Estimated by a model fitted to DFT

Q: What does estimated HSE06 hybrid DFT give for the Ca(B)–C(B) center in cubic BN?
A: The E_bind (neutral pair from neutral constituents, positive if bound) is 5.45 eV.

Q: What does surrogate HSE06 hybrid DFT give for the I(O)–Ge(Ga) center in β-Ga2O3?
A: The E_bind (Ge(Ga) (q = +1) + I(O) (q = +3) -> (Ge(Ga)–I(O)) (q = +4), positive if bound) is -1.36 eV.

Q: What does ML-HSE06 hybrid DFT give for Pt on Si's site next to interstitial Cu in diamond cubic Si (Fd-3m)?
A: The E_bind (Pt(Si) (q = -1) + Cu(i) (q = 0) -> (Pt(Si)–Cu(i)) (q = -1), positive if bound) is 1.05 eV.

Q: What does ML-HSE06 hybrid DFT give for the Zn(i)–Nb(Zn) center in ZnO?
A: The E_bind (Nb(Zn) (q = +2) + Zn(i) (q = +2) -> (Nb(Zn)–Zn(i)) (q = +4), positive if bound) is -1.57 eV.

Q: What does ML-estimated HSE06 hybrid DFT give for the O(i)–Be(Ga) center in GaAs?
A: The E_bind (Be(Ga) (q = -1) + O(i) (q = 0) -> (Be(Ga)–O(i)) (q = -1), positive if bound) is 0.35 eV.

Q: What does estimated HSE06 hybrid DFT give for the Re(In)–Hf(In) center in InGaZnO4 (P2/m) (modeled as an ordered alloy)?
A: The E_bind (Hf(In) (q = +1) + Re(In) (q = 0) -> (Hf(In)–Re(In)) (q = +1), positive if bound) is 0.2 eV.

Task: estimate the ML-predicted HSE06 hybrid DFT result for the Ni(i)–F(O) center in rutile GeO2.
Answer: E_bind (F(O) (q = +1) + Ni(i) (q = +1) -> (F(O)–Ni(i)) (q = +2), positive if bound) -0.37 eV

Task: estimate the ML-estimated HSE06 hybrid DFT result for the Te(C)–N(C) center in 4H-SiC (P63mc).
Answer: E_bind (N(C) (q = +1) + Te(C) (q = 0) -> (N(C)–Te(C)) (q = +1), positive if bound) 0.39 eV

Task: estimate the ML-predicted HSE06 hybrid DFT result for the Ni(i)–Sn(Al) center in AlN.
Answer: E_bind (Sn(Al) (q = -1) + Ni(i) (q = 0) -> (Sn(Al)–Ni(i)) (q = -1), positive if bound) 0.73 eV

Q: What does estimated HSE06 hybrid DFT give for the C(O)–Br(O) center in alpha-Al2O3?
A: The E_bind (Br(O) (q = +1) + C(O) (q = 0) -> (Br(O)–C(O)) (q = +1), positive if bound) is 0.91 eV.

Task: estimate the estimated HSE06 hybrid DFT result for K on W's site next to Ta on W's site in 2H-WSe2 (P63/mmc).
Answer: E_bind (neutral pair from neutral constituents, positive if bound) 0.93 eV

Q: What does ML-predicted HSE06 hybrid DFT give for the Sc(Ga)–Ca(Ga) center in GaN?
A: The E_bind (Ca(Ga) (q = +1) + Sc(Ga) (q = 0) -> (Ca(Ga)–Sc(Ga)) (q = +1), positive if bound) is 0.07 eV.

Q: What does surrogate HSE06 hybrid DFT give for Hf on Sc's site next to Si on Sc's site in cubic Sc2O3 (Ia-3)?
A: The E_bind (Hf(Sc) (q = +1) + Si(Sc) (q = -1) -> (Hf(Sc)–Si(Sc)) (q = 0), positive if bound) is 0.48 eV.

Task: estimate the surrogate HSE06 hybrid DFT result for the Co(i)–Re(Hf) center in HfO2 (Pca21).
Answer: E_bind (Fermi level at the host's own trapped hole's level, positive if bound) -1.29 eV

Task: estimate the estimated HSE06 hybrid DFT result for the In(Ga)–C(Ga) center in GaSb.
Answer: E_bind (neutral pair from neutral constituents, positive if bound) 0.17 eV

Q: What does ML-estimated HSE06 hybrid DFT give for La on Ga's site next to Sc on Ga's site in CuAu-I ordered InGaAs2 (P-4m2) (an ordered alloy)?
A: The E_bind (EF at the CBM, positive if bound) is -0.02 eV.

Q: What does estimated HSE06 hybrid DFT give for the Y(Zr)–S(O) center in ordered Hf0.5Zr0.5O2 (Pc) (modeled as an ordered alloy)?
A: The E_bind (S(O) (q = +2) + Y(Zr) (q = -1) -> (S(O)–Y(Zr)) (q = +1), positive if bound) is 0.49 eV.

Task: estimate the ML-HSE06 hybrid DFT result for Ba on In's site next to Se on O's site in bixbyite In2O3 (Ia-3).
Answer: E_bind (Ba(In) (q = -1) + Se(O) (q = 0) -> (Ba(In)–Se(O)) (q = -1), positive if bound) 0.07 eV

Q: What does estimated HSE06 hybrid DFT give for the V(Si)–N(O) center in α-quartz SiO2?
A: The E_bind (N(O) (q = -1) + V(Si) (q = 0) -> (N(O)–V(Si)) (q = -1), positive if bound) is 3.27 eV.

Q: What does estimated HSE06 hybrid DFT give for the Sn(In)–B(In) center in InP?
A: The E_bind (neutral pair from neutral constituents, positive if bound) is -0.03 eV.

Q: What does estimated HSE06 hybrid DFT give for Ga on Mo's site next to O on S's site in 2H-MoS2 (P63/mmc)?
A: The E_bind (Ga(Mo) (q = 0) + O(S) (q = 0) -> (Ga(Mo)–O(S)) (q = 0), positive if bound) is 0.31 eV.

Task: estimate the ML-HSE06 hybrid DFT result for S on C's site next to interstitial Ni in C (Fd-3m).
Answer: E_bind (EF at the CBM, positive if bound) 2.51 eV

Task: estimate the ML-predicted HSE06 hybrid DFT result for the Li(i)–V(Si) center in β-Si3N4 (P63/m).
Answer: E_bind (V(Si) (q = -2) + Li(i) (q = +1) -> (V(Si)–Li(i)) (q = -1), positive if bound) 3.12 eV

Task: estimate the ML-estimated HSE06 hybrid DFT result for the Ni(i)–Re(Ca) center in cubic CaF2.
Answer: E_bind (Re(Ca) (q = +1) + Ni(i) (q = 0) -> (Re(Ca)–Ni(i)) (q = +1), positive if bound) 1.05 eV

Q: What does ML-estimated HSE06 hybrid DFT give for Be on W's site next to C on W's site in 2H-WS2 (P63/mmc)?
A: The E_bind (EF at the VBM, positive if bound) is 0.77 eV.

Q: What does ML-HSE06 hybrid DFT give for the Sr(La)–Sc(La) center in rhombohedral LaAlO3 (R-3c)?
A: The E_bind (Sc(La) (q = +1) + Sr(La) (q = 0) -> (Sc(La)–Sr(La)) (q = +1), positive if bound) is 0.37 eV.

Q: What does ML-predicted HSE06 hybrid DFT give for interstitial Cr next to interstitial H in diamond-cubic Ge (Fd-3m)?
A: The E_bind (EF at the CBM, positive if bound) is 1.4 eV.

Task: estimate the ML-HSE06 hybrid DFT result for the Fe(i)–F(O) center in monoclinic ZrO2 (P21/c).
Answer: E_bind (neutral pair from neutral constituents, positive if bound) 0.42 eV

Task: estimate the surrogate HSE06 hybrid DFT result for the N(i)–Cu(La) center in A-La2O3.
Answer: E_bind (Cu(La) (q = -1) + N(i) (q = +2) -> (Cu(La)–N(i)) (q = +1), positive if bound) 1.92 eV

Q: What does ML-HSE06 hybrid DFT give for Cl on N's site next to interstitial H in Si2N2O (Cmc21)?
A: The E_bind (Cl(N) (q = 0) + H(i) (q = -1) -> (Cl(N)–H(i)) (q = -1), positive if bound) is 0.78 eV.

Q: What does ML-predicted HSE06 hybrid DFT give for the C(Y)–As(O) center in C-type Y2O3?
A: The E_bind (As(O) (q = +3) + C(Y) (q = +1) -> (As(O)–C(Y)) (q = +4), positive if bound) is 2.58 eV.

Q: What does ML-estimated HSE06 hybrid DFT give for the Mg(i)–Ge(Mg) center in MgO?
A: The E_bind (neutral pair from neutral constituents, positive if bound) is 2.84 eV.